According to ML-r2SCAN, BaInSn (P63/mmc) has a shear elastic modulus of 23.3 GPa.

According to ML-r2SCAN, the (011) facet of NaAgCO3 (Ibca, #73) has a VBM depth below vacuum of 4.85 eV.

According to ML-RPBE, the (110) facet of Ba2Sc3SnS9 (P-1, #2) has a CO adsorption energy (RPBE) of -0.39 eV.

At the ML-r2SCAN level, Sr7Be5Ge14Te11Se15 (R-3, #148) shows a r2SCAN-calculated ε_inf of 10.2.

At the ML-r2SCAN+rVV10 level, hexagonal tungsten disulfide (0001) on cubic boron arsenide (110) (remark: this method failed a lab check) shows a separation work of 0.25 J/m2.

At the ML-r2SCAN+rVV10 with HSE06 band edges level, an orthorhombic disilicon dinitride oxide (110)/cubic germanium(110) junction, fit 2 shows a VBO (Si2N2O relative to Ge) of -2.70 eV.

According to ML-r2SCAN, the (010) facet of C19H16BrNO (P2_1, #4) has a γ_surf of 0.03 J/m2.

At the ML-r2SCAN+rVV10 level, ZnAlPSe (Pca2_1, #29) shows an effective mass of a hole (m*h) of 0.71 m_e.

According to ML-r2SCAN, NaIn4Te3O9F7 (C2/c) has an electron effective mass of 1.28 m_e.

At the ML-r2SCAN+D3 level, amorphous gallium-arsenic-selenium (17 at.% Ga, 23 at.% As and 60 at.% Se) (remark: a learned potential made the glass) shows a ΔEf of -0.23 eV atom⁻¹.

According to ML-HSE06 + SOC, the junction between Si0.5625Ge0.3125Sn0.125 and Si0.15625Ge0.75Sn0.09375, strained to GaAs (001) (remark: this method failed a lab check) has a VBO (Si0.5625Ge0.3125Sn0.125 relative to Si0.15625Ge0.75Sn0.09375) of -0.33 eV.

According to ML-r2SCAN+rVV10 with HSE06 band edges, a cubic potassium chloride (100)/rhombohedral SmSI(0001) junction (remark: 4f levels left out) has a VBO (KCl relative to SmSI) of -0.61 eV.

According to ML-r2SCAN, Co5InFe2B2 (P4/mmm, #123) has a free-carrier plasma frequency of 2.98 eV.

According to ML-r2SCAN, the (001) facet of CaHf2PtAu8 (Pmmn, #59) has a γ_surf of 0.98 J/m2.

According to ML-r2SCAN, YNi2Ge3 (I4/mmm) has a formation enthalpy of -0.58 eV atom⁻¹.

According to ML-HSE06, on the structure from r2SCAN+U, Ba2Y2GaBO8 (C2, #5) has a high-frequency relative permittivity of 3.57.